{"compound": "amorphous tellurium yttrium scandium lanthanum oxide (Y/(Te+Y+Sc+La) = 0.1, Sc/(Te+Y+Sc+La) = 0.06, La/(Te+Y+Sc+La) = 0.05)", "method": "ML-HSE06", "remark": "a learned potential made the glass", "estimated energy gap including band tails [eV]": 3.57}
{"compound": "hexagonal GaTe", "space_group": "P6₃/mmc", "method": "ML-r²SCAN and r²SCAN+rVV10", "static k value": 10.1}
{"compound": "tetragonal Bi", "space_group": "I4₁/amd", "system": "dilute Pd impurity", "method": "ML-r2SCAN", "solution energy E_sol (elemental solute reference) [eV]": 0.09}
{"compound": "monoclinic Rb₂AuF₆", "space_group": "C2/m", "method": "ML-r2SCAN", "electron effective mass m* [m_0]": 8.6}